Surrogate-model predictions

ML-estimated r2SCAN gives vacancy-assisted Ba on Ni sites (with V_Ni) in NiSi2 (fluorite-type) an energy barrier for diffusion (excluding formation) of 3.17 eV.
estimated HSE06 predicts that Mg on Si's site next to interstitial Fe in 4H-SiC has a binding energy (attraction positive) for Mg_Si(-2) + Fe_i(+1) → Mg_Si–Fe_i(-1) of 1.67 eV.